Q: What does ML-r2SCAN+rVV10 with HSE06 band edges give for the K(110)/YPO₄(100) (zircon type) interface?
A: The electron barrier is 2.08 eV.

Task: estimate the ML-r2SCAN+rVV10 with HSE06 band edges result for the CoAl(110)/SrMoO₄(001) (scheelite type) interface.
Answer: electron barrier 0.86 eV

Task: estimate the ML-r2SCAN+rVV10 with HSE06 band edges result for the Al(111)/LiTaO₃(112̄0) (lithium niobate type) interface.
Answer: electron barrier 0.81 eV

Q: What does ML-r2SCAN+rVV10 with HSE06 band edges give for CuAu(101) on HfO2(210) (polar orthorhombic hafnia structure)?
A: The electron barrier is 2.97 eV.